# Output of a DFT surrogate for real and hypothetical materials (not first-principles results)

compound	space group	case	theory	formation energy [eV]
Ti8La9N9O3	#162	neutral La vacancy (V(La)), μ_La at the La-rich limit	ML-r²SCAN+rVV10	1.92